ML estimates for possibly hypothetical materials (not calculations).

Calculations on Cu2BeSnSeS3 [Pc] (carriers: holes) with ML-HSE06 with spin-orbit coupling where it matters, averaged at 300 K, over all directions yield a mean hole mass in HSE06 of 0.79 mₑ.

Calculations on BaLiCaP5O15 [P-1] with ML-r2SCAN yield a hole mass of 15.6 m_e.

With ML-r2SCAN+rVV10, we obtain for SrCaSmBiO6 [P21/m] a hole mass of 3.4 m_e.

Calculations on K3InAs2 [P-1] with ML-r2SCAN+rVV10 yield a hole mass of 2.81 m_e.